Values estimated by a neural network for real and hypothetical materials:

## Ba<sub>2</sub>CuFO<sub>2</sub> [R-3m], at 300 K
ML-r2SCAN results
κ<sub>lat</sub> without phonon-isotope scattering: 3.22 W/(m·K)

## MgCd2V2O8 [P21/c], temperature: 300
ML-r2SCAN results
isotopically pure average lattice thermal conductivity at 300 K (r2SCAN, BTE): 1.12 W/(m·K)

## Bi<sub>2</sub>CaO<sub>5</sub>Pd [P4/mbm], at 300 K
ML-r2SCAN results
κ<sub>lat</sub> without phonon-isotope scattering: 3.7 W/(m·K)

## cupric selenide [P2<sub>1</sub>/c], temperature: 300
ML-r2SCAN+rVV10 results
isotopically pure average lattice thermal conductivity at 300 K (r2SCAN, BTE): 2.22 W/(m·K)

## CsGeBi [C2221], temperature: 300
ML-r2SCAN results
isotopically pure average lattice thermal conductivity at 300 K (r2SCAN, BTE): 0.245 W/(m·K)

## Cs2Ti4O9 [C2/m]
ML-r2SCAN results
isotopically pure average lattice thermal conductivity at 300 K (r2SCAN, BTE): 2.45 W/(m·K)

## As<sub>6</sub>CdMgSSi<sub>3</sub>Zn<sub>2</sub> [P1], temperature: 300
ML-r2SCAN results
isotopically pure average lattice thermal conductivity at 300 K (r2SCAN, BTE): 9.0 W/(m·K)

## In<sub>5</sub>P<sub>3</sub>S<sub>3</sub> [Pmm2]
ML-r2SCAN results
isotopically pure average lattice thermal conductivity at 300 K (r2SCAN, BTE): 6.6 W/(m·K)

## K2NaUSe4 [P2/m]
ML-r2SCAN+rVV10 results
isotopically pure average lattice thermal conductivity at 300 K (r2SCAN, BTE): 1.75 W/(m·K)

## F<sub>8</sub>Mn<sub>2</sub>Zr [C2/m], at 300 K
ML-r2SCAN+U results
κ<sub>lat</sub> without phonon-isotope scattering: 1.89 W/(m·K)

## La<sub>4</sub>O<sub>12</sub>Zr<sub>3</sub> [P4<sub>2</sub>/nmc], at 300 K
ML-r2SCAN results
κ<sub>lat</sub> without phonon-isotope scattering: 3.04 W/(m·K)

## SSe<sub>2</sub> [P2<sub>1</sub>]
ML-r2SCAN+rVV10 results
isotopically pure average lattice thermal conductivity at 300 K (r2SCAN, BTE): 1.40 W/(m·K)

## InSe<sub>10</sub>Sr<sub>4</sub>TlTm<sub>2</sub> [P-1], at 300 K
ML-r2SCAN+rVV10 results
κ<sub>lat</sub> without phonon-isotope scattering: 1.00 W/(m·K)

## Ba<sub>2</sub>O<sub>8</sub>Ti<sub>3</sub> [P4<sub>3</sub>32], at 300 K
ML-r2SCAN results
κ<sub>lat</sub> without phonon-isotope scattering: 2.06 W/(m·K)

## Ga<sub>5</sub>Li<sub>3</sub>Te<sub>8</sub> [C222], at 300 K
ML-r2SCAN+rVV10 results
κ<sub>lat</sub> without phonon-isotope scattering: 4.3 W/(m·K)

## InLi<sub>3</sub>O<sub>5</sub>Si [Pna2<sub>1</sub>], at 300 K
ML-r2SCAN results
κ<sub>lat</sub> without phonon-isotope scattering: 7.0 W/(m·K)

## CaHfLu<sub>2</sub>Se<sub>6</sub> [C2]
ML-r2SCAN results
isotopically pure average lattice thermal conductivity at 300 K (r2SCAN, BTE): 2.81 W/(m·K)

## Sc<sub>2</sub>Se<sub>9</sub>Y<sub>4</sub> [P-1], at 300 K
ML-r2SCAN results
κ<sub>lat</sub> without phonon-isotope scattering: 1.96 W/(m·K)

## BaCuO<sub>5</sub>Pr<sub>2</sub> [P-3m1]
ML-r2SCAN results
isotopically pure average lattice thermal conductivity at 300 K (r2SCAN, BTE): 2.58 W/(m·K)

## Ba2CuZn2P3 [P63/mmc], at 300 K
ML-r2SCAN results
κ<sub>lat</sub> without phonon-isotope scattering: 3.9 W/(m·K)

## AsInKSe<sub>3</sub> [R-3c], temperature: 300
ML-r2SCAN results
isotopically pure average lattice thermal conductivity at 300 K (r2SCAN, BTE): 0.52 W/(m·K)

## Ba<sub>2</sub>Cd<sub>2</sub>Sb<sub>4</sub>Th [C222<sub>1</sub>], temperature: 300
ML-r2SCAN+rVV10 results
isotopically pure average lattice thermal conductivity at 300 K (r2SCAN, BTE): 1.16 W/(m·K)

## Ag<sub>2</sub>Ga<sub>2</sub>S<sub>3</sub>Te [C2], at 300 K
ML-r2SCAN results
κ<sub>lat</sub> without phonon-isotope scattering: 0.69 W/(m·K)

## Ag<sub>9</sub>CsSn<sub>3</sub>Te<sub>11</sub> [C2], temperature: 300
ML-r2SCAN+rVV10 results
isotopically pure average lattice thermal conductivity at 300 K (r2SCAN, BTE): 0.267 W/(m·K)

## Mn<sub>6</sub>O<sub>12</sub>Sr [C2/m], at 300 K
ML-r2SCAN+U results
κ<sub>lat</sub> without phonon-isotope scattering: 6.0 W/(m·K)

## Ca2Cu3H4Au3S7 [R32], at 300 K
ML-r2SCAN+rVV10 results
κ<sub>lat</sub> without phonon-isotope scattering: 0.74 W/(m·K)

## Ba2SrPt2O7 [Cmc21]
ML-r2SCAN results
isotopically pure average lattice thermal conductivity at 300 K (r2SCAN, BTE): 2.93 W/(m·K)

## GaMgO<sub>4</sub>Tl [Imma], at 300 K
ML-r2SCAN results
κ<sub>lat</sub> without phonon-isotope scattering: 10.3 W/(m·K)

## Ba<sub>3</sub>LiO<sub>21</sub>Ta<sub>3</sub>Ti<sub>5</sub> [Cmc2<sub>1</sub>]
ML-r2SCAN results
isotopically pure average lattice thermal conductivity at 300 K (r2SCAN, BTE): 2.03 W/(m·K)

## O<sub>4</sub>PtSn [Pmmm]
ML-r2SCAN results
isotopically pure average lattice thermal conductivity at 300 K (r2SCAN, BTE): 43 W/(m·K)

## silver gallate [I-42d]
ML-r2SCAN results
isotopically pure average lattice thermal conductivity at 300 K (r2SCAN, BTE): 0.95 W/(m·K)

## Be<sub>3</sub>BiMg<sub>3</sub>O<sub>15</sub>P<sub>3</sub> [Pc], temperature: 300
ML-r2SCAN results
isotopically pure average lattice thermal conductivity at 300 K (r2SCAN, BTE): 4.4 W/(m·K)